Estimates, from a fitted model

For each compound: ML-estimated formation enthalpy [eV/atom]; ML-estimated average atomic volume [Å³]
MgSe₁₀Cl₂ -0.33 27.7
boron selenide (B₂Se₃) -0.23 22.0
LaCFe4 -0.13 14.03
calcium selenite (CaSeO₃) -2.12 14.19
Cccm SbH 0.18 20.1
Fe₂Sb 0.02 15.37
Li₇Si₂ -0.25 15.97
P2₁/c AlBr₄Na -1.57 32.5
nickel dihydride (NiH₂) (P4₂/mnm) 0.00 5.94
Ru₃Cu₃Tl₂Dy₂ -0.22 17.12
ordered TbAl₀.₅Ga₀.₅N₂ -1.44 13.22
ZrCa₂O₄ -3.58 13.25
Mn₀.₁₁Zn₀.₈₉O -1.82 12.11
MoCoBa₂S₆ -1.36 22.6
MoZr -0.12 18.98
CsBi4Se6 -0.47 31.7
P6̄ HoRbF₄ -3.98 16.25
Al₃O₄ -3.46 8.61
Li₆Sr -0.01 26.8
C2/m SnZr₂O₆ -3.18 12.00
Fe₂TiYClO₅ -2.59 13.53
Ge2I11B -0.23 41.4
FeSCl -0.81 19.43
TmSiHO₄ -3.08 10.65
Al₈Zr₄Ca -0.54 18.90
Al₃K₅F₁₄ -3.60 14.74
Gd3Si2Se8Br -1.44 25.3
IrLa₃ -0.51 30.9
Hg₂CsCl₅ -1.17 30.5
BiRb₂F₅ -2.67 19.04
LaAl₀.₁₄Ni₄.₈₆ -0.27 14.39
BaCa3(CO3)4 -2.52 12.50